These calculated values have been blurred a little, so none is exact.

Our approximate r2SCAN+rVV10 estimate of the ideal work of separation (W_sep) for the Ag (111)/lithium metasilicate-type Li₂SiO₃ (100) interface (remark: this method failed a lab check: a work of adhesion's change between two substrates) is 0.68 J/m^2.
For the separation work of a BP (110) (F4̄3m)/IrSb₃ (110) (Im3̄) stack, approximate r2SCAN+rVV10 yields 1.1 J/m^2.
If approximate r2SCAN+rVV10 is used for P63/mmc Ti3AlC2(0001) on Pnma GdAlO3(110) (remark: this method failed a lab check: work of separation), the resulting separation work is 2.4 J/m^2.
At the approximate r2SCAN+rVV10 level, the ideal work of separation (W_sep) for the TiAl (101)/B-terminated CuAl2-type Ta₂B (001) interface is 4.74 J/m^2.
The value we adopt for the approximate r2SCAN+rVV10 ideal work of separation (W_sep) of Tl(0001) on PtCoO2(11−20) (delafossite structure) is 1.45 J/m^2.
For a Li₃Sb (110) (Fm3̄m)/ScPdSb (110) (F4̄3m) stack, the separation work at the approximate r2SCAN+rVV10 level of theory is about 2.35 J/m^2.
The approximate r2SCAN+rVV10 separation work for a V₂O₅ (001) (P2₁/m)/SrSiO₃ (101̄) (C2/c) stack is about 0.29 J/m^2.
For the separation work for a Ta (100) (Im3̄m)/WN (101̄0) (P6̄m2) stack, the approximate r2SCAN+rVV10 value is 4.53 J/m^2.
With the approximate r2SCAN+rVV10 functional, the separation work for a NbGa₃ (001) (I4/mmm)/HfS₂ (0001) (P3̄m1) stack (remark: this method failed a lab check: work of separation) works out to 1.09 J/m^2.
